## IrPd3Si8 (space group R-3)
ML-r2SCAN results
650 nm reflectance: 49.8 %

## ZnIr3Sc4 (space group Pmmm, No. 47)
ML-r2SCAN results
650 nm reflectance: 62.3 %

## Ca2CuAuAs2 (space group P-6m2)
ML-r2SCAN results
650 nm reflectance: 44.1 %

## Nb12Al3Sn (space group Pmmm)
ML-r2SCAN results
650 nm reflectance: 58.7 %

## Co4Mg3 (space group R-3, No. 148)
ML-r2SCAN results
650 nm reflectance: 61.1 %

## AgBa2As3 (space group Fmmm, No. 69)
ML-r2SCAN+rVV10 results
650 nm reflectance: 39.0 %

## Ca2Rh3Cu (space group R-3m)
ML-r2SCAN results
650 nm reflectance: 67.1 %

## Fe3SiAg2PdSe10 (space group P31m, No. 157)
ML-r2SCAN+rVV10 results
650 nm reflectance: 40.5 %

## GaCo2Y2 (space group C2/c, No. 15)
ML-r2SCAN results
650 nm reflectance: 57.4 %

## Pd2IrZr3 (space group P-3m1, No. 164)
ML-r2SCAN results
650 nm reflectance: 64.3 %

## PdRh2Ru (space group I4/mmm)
ML-r2SCAN results
650 nm reflectance: 82.2 %

## ZnPd2MgSc4 (space group R3m, No. 160)
ML-r2SCAN results
650 nm reflectance: 46.0 %

## In5RuLa (space group P4/mmm, No. 123)
ML-r2SCAN results
650 nm reflectance: 54.1 %

## Ba2Zn5Sn (space group Cmcm)
ML-r2SCAN results
650 nm reflectance: 56.8 %

## CaCuSi4Ni3 (space group P6/mmm)
ML-r2SCAN results
650 nm reflectance: 52.4 %

## In3ZnLa2 (space group Fmmm, No. 69)
ML-r2SCAN results
650 nm reflectance: 52.8 %

## GaOs7 (space group I4/mmm, No. 139)
ML-r2SCAN results
650 nm reflectance: 64.7 %

## NiSc2B6 (space group Pbam, No. 55)
ML-r2SCAN results
650 nm reflectance: 44.2 %

## Sc6Co2Bi (space group Immm)
ML-r2SCAN results
650 nm reflectance: 51.7 %

## Sn2Y5Sr (space group Immm, No. 71)
ML-r2SCAN results
650 nm reflectance: 47.5 %

## Ni21Fe7Nb35Ta4 (space group Cmmm, No. 65)
ML-r2SCAN results
650 nm reflectance: 62.7 %

## SnAlNb5Ta (space group P3, No. 143)
ML-r2SCAN results
650 nm reflectance: 57.8 %

## Cu4Nb3Ba3Ge19 (space group P-3m1, No. 164)
ML-r2SCAN results
650 nm reflectance: 55.4 %

## Cr2Mo3V2 (space group C2/m, No. 12)
ML-r2SCAN results
650 nm reflectance: 60.3 %